Surrogate-model predictions

Crystal  Method  Remark  Result
NiGe(001) on a CaMg2N2(10-11) substrate  ML-estimated r2SCAN+rVV10  this method failed a lab check: work of separation  work of interfacial separation 1.46 J m⁻²
hexagonal GaN(10-10) on a SrMoO4(001) substrate  ML-estimated r2SCAN+rVV10  -  work of interfacial separation 0.86 J m⁻²
MgCu2(110) on a NbAu2(11-20) substrate  ML-estimated r2SCAN+rVV10  -  work of interfacial separation 3.27 J m⁻²
LaPt2(110) on a LuS(100) substrate  ML-estimated r2SCAN+rVV10  -  work of interfacial separation 2.2 J m⁻²
Nb(110) on a rhombohedral LaAlO3(01-12) substrate  ML-estimated r2SCAN+rVV10  this method failed a lab check: work of separation  work of interfacial separation 1.71 J m⁻²
La(001)/TaB(111) stack  ML-estimated r2SCAN+rVV10  this method has passed no lab check, and failed one on pairs that react  work of separation (WoS) 2.97 J m⁻²
Pd(111) on LiCl(001) (rock salt structure)  ML-estimated r2SCAN+rVV10  this method failed a lab check: a work of adhesion's change between two substrates  work of separation (WoS) 0.58 J m⁻²
Li(110)/C54-type TiSi2(010) stack  ML-estimated r2SCAN+rVV10  this method has passed no lab check, and failed one on pairs that react  work of separation (WoS) 1.84 J m⁻²